Machine-learning estimates for possibly hypothetical materials

[ML-r²SCAN with HSE06 band edges] α-SrGe(PO4)2, vacancy on the Ge sublattice (V_Ge), in the growth that favours it most (remark: further charges may be stable): energy of defect formation with the Fermi level at the gap centre = 5.38 eV
[an ML model of the study of a defect (r²SCAN+rVV10, against HSE06's band edges)] Ag2HgSiTe4 (space group I-42m), C-on-Te substitution (C_Te) (remark: further charges may be stable): formation energy of the defect with the Fermi level at mid-gap, under growth conditions that favour it = 4.12 eV
[ML-r²SCAN with HSE06 band edges] half-Heusler TaRuSb, N-on-Sb substitution (N_Sb), in the growth that favours it most (remark: further charges may be stable): energy of defect formation with the Fermi level at the gap centre = 6.69 eV
[ML-r²SCAN with HSE06 band edges] TiSnO4 (space group I4_1md), Sb-on-Sn substitution (Sb_Sn), in the growth that favours it most (remark: further charges may be stable): energy of defect formation with the Fermi level at the gap centre = -1.25 eV
[an ML model of the study of a defect (r²SCAN+rVV10, against HSE06's band edges)] AgCuGaBS4 (space group Pc), As-on-S substitution (As_S) (remark: further charges may be stable): formation energy of the defect with the Fermi level at mid-gap, under growth conditions that favour it = 0.79 eV
[an ML model of the study of a defect (r²SCAN, against HSE06's band edges)] ZnAl2PtO6 (space group R3), Zn on the Pt site (Zn_Pt) (remark: further charges may be stable): formation energy of the defect with the Fermi level at mid-gap, under growth conditions that favour it = 1.08 eV
[an ML model of the study of a defect (r²SCAN+rVV10, against HSE06's band edges, with one trapped carrier's self-interaction removed)] SrAlH4I (space group C2/m), Rb-on-Al substitution (Rb_Al) (remark: further charges may be stable): formation energy of the defect with the Fermi level at mid-gap, under growth conditions that favour it = 3.79 eV
[ML-r²SCAN with HSE06 band edges] InP (space group F-43m), vacancy on the In sublattice (V_In), in the growth that favours it most (remark: further charges may be stable): energy of defect formation with the Fermi level at the gap centre = 2.72 eV
[ML-r²SCAN with HSE06 band edges] Ca(BF4)2 (space group Pnma), native B interstitial (B_i), in the growth that favours it most (remark: further charges may be stable): energy of defect formation with the Fermi level at the gap centre = 2.42 eV
[ML-r²SCAN with HSE06 band edges] KSnBi (space group Imm2), Al-on-Sn substitution (Al_Sn), in the growth that favours it most (remark: further charges may be stable): energy of defect formation with the Fermi level at the gap centre = 0.75 eV
[ML-r²SCAN with HSE06 band edges] Cu2ZnSiS4 (space group Pmn2_1), Mo-on-Cu substitution (Mo_Cu), in the growth that favours it most (remark: further charges may be stable): energy of defect formation with the Fermi level at the gap centre = 3.74 eV
[ML-r²SCAN+rVV10 with HSE06 band edges] Sr3Si8P14 (space group P2_1/c), H interstitial (H_i), in the growth that favours it most (remark: further charges may be stable): energy of defect formation with the Fermi level at the gap centre = 1.11 eV
[an ML model of the study of a defect (r²SCAN, against HSE06's band edges)] Mg2C (space group Fm-3m), H interstitial (H_i) (remark: further charges may be stable): formation energy of the defect with the Fermi level at mid-gap, under growth conditions that favour it = 0.70 eV
[ML-r²SCAN with HSE06 band edges] KTcO4 (space group I41/a), Cl on O's site, in the growth that favours it most (remark: further charges may be stable): energy of defect formation with the Fermi level at the gap centre = 1.20 eV
[ML-r²SCAN with HSE06 band edges] CaGa2O4 (space group P2_1/c), Cl-on-O substitution (Cl_O), in the growth that favours it most (remark: further charges may be stable): energy of defect formation with the Fermi level at the gap centre = 0.63 eV
[an ML model of the study of a defect (r²SCAN+rVV10, against HSE06's band edges)] BiS2 (space group C2/m), Ga on S's site (remark: further charges may be stable): formation energy of the defect with the Fermi level at mid-gap, under growth conditions that favour it = 2.32 eV